Estimates, from a fitted model

For each compound: ML-estimated thermal conductivity λ [W/(m K)]; ML-estimated formation energy [eV/at.]; ML-estimated bulk modulus B [gigapascals]; ML-estimated shear modulus [GPa]; ML-estimated volume per atom [Å³]
NbSbTe: 8.6 -0.43 102 64 23.2
MgBi: 16.2 -0.27 35.3 15.9 29.1
Mg0.95Zn0.05O: 17.4 -3.07 163 123 9.31
Cd0.2Zr0.8CoSb (F-43m): 6.8 -0.62 122 69 18.72
Ga8Ag4Bi2Se17: 0.66 -0.53 38.5 17.5 25.2
Rb0.06Li0.94F: 5.4 -3.20 61 40.2 9.21
O0.05B0.95: 51 -0.29 197 173 7.44
CdS0.29Te0.71: 2.10 -0.57 47.5 15.4 30.7
Cd0.9Hg0.1S: 3.61 -0.72 60 17.4 25.1
TlI0.6Br0.4O3: 0.69 -0.57 28.8 14.0 17.79
Sr3V2S8: 1.01 -1.57 38.9 17.3 23.5
Ag3GeP7: 1.56 -0.09 69 36.7 19.36
LiTmSe2: 2.45 -1.90 45.4 28.8 22.7
Cu3Bi0.93Sn0.07S4 (I-42m): 1.82 -0.30 69 21.0 20.2
Tl3SbSe3: 0.318 -0.35 19.2 6.4 29.5
Zn0.252Cd0.588Be0.04Mg0.12Se: 1.82 -0.83 57 18.6 25.8